Rough figures, taken from calculations and perturbed at random

Q: What does approximate HSE06 give for a missing hafnium atom adjacent to a niobium atom occupying a hafnium lattice site in monoclinic hafnia (remark: Nb_Hf–v_Hf can rearrange into a lower defect; v_Hf(-4) may not be converged)?
A: The E_b (Nb_{Hf}^{•} + v_{Hf}′′′′ -> (Nb_{Hf}-v_{Hf})′′′, energy released on pairing) is 1.34 eV.

Q: What does approximate HSE06 give for a sulfur atom occupying a nitrogen lattice site adjacent to a lithium atom occupying a gallium lattice site in wurtzite gallium(III) nitride (P63mc)?
A: The E_b (neutral pair from neutral constituents, energy released on pairing) is 4.18 eV.